# Approximate values from a learned model

1. Na₃YBi₂S₆ (No. 12): ML-r2SCAN+rVV10 E_f -1.32 eV atom⁻¹
2. CaCu₂O₂ (No. 141): ML-r2SCAN+U E_f -1.59 eV atom⁻¹